crystal & symmetry & theory & formation energy [eV atom⁻¹] \\
\hline
ScCu4In & F-43m & ML-r²SCAN & -0.29 \\
Nb2V3Co3Mo8 & P4/mmm, no. 123 & ML-r²SCAN & -0.03 \\